Estimated by a model fitted to DFT

estimated r2SCAN+rVV10 run on rhombohedral germanium telluride (11-20)/tetragonal tin dioxide (101) interface finished: work of separation = 0.79 J/m²
estimated r2SCAN+rVV10 run on bcc chromium(110)/rhombohedral thallium bismuth sulfide (0001) interface (remark: this method failed a lab check: work of separation) finished: work of separation = 0.56 J/m²
estimated r2SCAN+rVV10 run on hexagonal niobium diselenide (0001)/loellingite iron diarsenide (001) interface (remark: this method failed a lab check: work of separation) finished: work of separation = 1.24 J/m²
estimated r2SCAN+rVV10 run on lanthanum(111) on a niobium pentoxide (100) substrate (remark: this method failed a lab check: a work of adhesion's change between two substrates) finished: work of separation = 2.24 J/m²
estimated r2SCAN+rVV10 run on zirconium(0001) on a B-ended rhenium diboride (0001) substrate (remark: this method has passed no lab check, and failed one on pairs that react) finished: work of separation = 4.89 J/m²
estimated r2SCAN+rVV10 run on cubic tantalum carbide (100)/cubic LuRh2(100) interface finished: work of separation = 3.3 J/m²
estimated r2SCAN+rVV10 run on cubic germanium(111)/cubic lithium bromide (110) interface finished: work of separation = 0.46 J/m²
estimated r2SCAN+rVV10 run on P63/mmc Ti(10-11) on Cmcm YGe(010) finished: work of separation = 3.13 J/m²
estimated r2SCAN+rVV10 run on thallium(0001) on a corundum-structured indium oxide (01−12) substrate (remark: this method failed a lab check: a work of adhesion's change between two substrates) finished: work of separation = 0.92 J/m²
estimated r2SCAN+rVV10 run on fcc gold(111)/tetragonal Zr3GeO8(101) interface (remark: this method failed a lab check: work of separation) finished: work of separation = 0.95 J/m²
estimated r2SCAN+rVV10 run on P42/mnm MgF2(100) on P21/c La2Si2O7(001) finished: work of separation = 0.9 J/m²
estimated r2SCAN+rVV10 run on P42/mnm MoO2(100) on R-3m RbLuSe2(11-20) (remark: this method failed a lab check: work of separation) finished: work of separation = 0.73 J/m²
estimated r2SCAN+rVV10 run on sodalite-type tetracalcium trialuminate (100)/cubic ScAuSn(100) interface finished: work of separation = 1.19 J/m²
estimated r2SCAN+rVV10 run on tetragonal BaZrN2(001)/rhombohedral Ba2NF(10-14) interface finished: work of separation = 1.03 J/m²
estimated r2SCAN+rVV10 run on cubic scandium antimonide (100)/orthorhombic Ba5Sb4(100) interface (remark: this method failed a lab check: work of separation) finished: work of separation = 0.79 J/m²
estimated r2SCAN+rVV10 run on R-3 CaMgC2O6(21-34) on I4/mcm CsN3(110) finished: work of separation = 0.19 J/m²
estimated r2SCAN+rVV10 run on silica(001) (I-42d)/cubic silver hexafluoroantimonate (100) interface finished: work of separation = 1.25 J/m²
estimated r2SCAN+rVV10 run on cubic LaCd(111)/cubic hafnium oxide (111) interface (remark: this method failed a lab check: work of separation) finished: work of separation = 1.18 J/m²
estimated r2SCAN+rVV10 run on rhombohedral RbHoO2(10-14)/titanium dioxide (101) (I4_1/amd) interface finished: work of separation = 1 J/m²
estimated r2SCAN+rVV10 run on Fm-3m Cu(111) on Fm-3m TaC(100) finished: work of separation = 2.4 J/m²
estimated r2SCAN+rVV10 run on hexagonal Nb2AlC(0001)/rhombohedral strontium nitride iodide (0001) interface (remark: this method failed a lab check: work of separation) finished: work of separation = 0.79 J/m²
estimated r2SCAN+rVV10 run on cubic PdCu3(111)/tetragonal NaMgAs(001) interface (remark: this method failed a lab check: work of separation) finished: work of separation = 0.96 J/m²
estimated r2SCAN+rVV10 run on I4/mmm NbPd3(001) on Pm-3m Po(100) finished: work of separation = 1.98 J/m²
estimated r2SCAN+rVV10 run on nickel(111) on a Si-ended pentamolybdenum trisilicide (110) substrate (remark: this method has passed no lab check, and failed one on pairs that react) finished: work of separation = 4.47 J/m²